A fitted model's guesses for materials that may not exist (not first-principles results).

Er2RhAl3 (102) (Fmmm)
functional: ML-r²SCAN+rVV10
γ_surf: 1.5 J m-2